# Machine-learning estimates (not calculations)

We ran ML-r2SCAN on ZnSbF6 (space group R-3) (remark: without LO-TO splitting) and found that its highest zone-center phonon frequency is 538 cm⁻¹.
When Ca2Se4Si (space group Ama2, #40) is calculated with ML-r2SCAN+rVV10 (remark: without LO-TO splitting), the highest zone-center phonon frequency is 431 cm⁻¹.
We ran ML-r2SCAN+U+rVV10 on Cl9Fr3Rh2 (space group P63/mmc, #194) (remark: without LO-TO splitting) and found that its highest zone-center phonon frequency is 339 cm⁻¹.
We ran ML-r2SCAN on PtS7V2 (space group C2, #5) (remark: without LO-TO splitting) and found that its highest zone-center phonon frequency is 499 cm⁻¹.